These calculated values have been blurred a little, so none is exact.

Within the approximate r²SCAN+rVV10 with HSE06 band edges approximation, the electron barrier from the substrate into the film for the MgAl<sub>2</sub>Se<sub>4</sub>(0001)/Cu<sub>2</sub>HgSiSe<sub>4</sub>(010) interface takes the value 1.00 eV.
We consider Si on B's site next to interstitial H in h-BN (P63/mmc), for which the approximate HSE (+2/0) CTL above the VBM is about 1.45 eV.
For Ge migration by the vacancy mechanism in Ni (Fm-3m, fcc, on Ni's site, paired with a vacancy of Ni), the approximate r²SCAN solute–vacancy pair binding energy (negative = repulsive) is 0.15 eV.
Approximate r²SCAN predicts the upper bound on the 3D migration barrier for Hf<sub>i</sub> diffusion in monoclinic ZrO<sub>2</sub> (+2 charge state) to be about 2.93 eV.
For silicon contacted by amorphous Ti<sub>0.50</sub>Si<sub>0.50</sub> (wide sample 3) with Al in place of Si at site 3 of plane 4 (4 neighboring Si atoms), we find the approximate r²SCAN (Ansatz, unrelaxed, k points: 3) electron SBH shift to be 0.2 eV.
The predicted diffusional activation energy for vacancy-assisted diffusion of substitutional silicon on rhodium sites in fcc Rh, using approximate r²SCAN, is 2.9 eV.
Turning to Mg substituting for Al or Ga at the Al<sub>0.5</sub>Ga<sub>0.5</sub>As/GaAs(001) interface (1.56·10¹⁴ at./cm²), the approximate r²SCAN ΔE for solute transfer (bulk GaAs → bulk Al<sub>0.5</sub>Ga<sub>0.5</sub>As) amounts to 0.00 eV.
The approximate PBE0 functional places the (+2/0) CTL above the VBM for the (Ti<sub>Hf</sub> + O<sub>i</sub>) complex in ferroelectric orthorhombic HfO<sub>2</sub> at about 1.41 eV.
Applied to the (Si<sub>Hf</sub> + O<sub>i</sub>) complex in ferroelectric orthorhombic HfO<sub>2</sub>, approximate HSE gives the association energy (neutral pair from neutral constituents, energy released on pairing) as 0.65 eV.
According to approximate r²SCAN, the upper limit of the migration energy within the (1 0 0) plane for vacancy-assisted diffusion of substitutional carbon on oxygen sites in monoclinic ZrO<sub>2</sub> (neutral) equals 2.95 eV.
For C on Si's site next to Cl on C's site in 4H-SiC (P63mc) (remark: C_Si–Cl_C can rearrange into a lower defect), we find the approximate HSE association energy (C<sub>Si</sub><sup>×</sup> + Cl<sub>C</sub><sup>••</sup> -> (C<sub>Si</sub>-Cl<sub>C</sub>)<sup>••</sup>, energy released on pairing) to be about 2.01 eV.
For vacancy-assisted diffusion of substitutional manganese on iridium sites in fcc Ir, the diffusional activation energy expected from approximate r²SCAN is about 4.8 eV.
The approximate PBE0 number for the (-1/-3) CTL above the VBM of the (Ta<sub>Hf</sub> + Zr<sub>Hf</sub>) complex in HfO<sub>2</sub> (No. 29) is about 5.60 eV.
Approximate r²SCAN with HSE06 band edges | the vanadium phosphide/silicon(100) interface (remark: this method failed its lab check) | hole barrier height | 0.70 eV
Based on approximate r²SCAN, the E<sub>mig</sub> for 3D diffusion for Ti<sub>i</sub> diffusion in zinc blende ZnTe (+1 charge state, unpaired electrons: 3) is estimated at 1.79 eV.
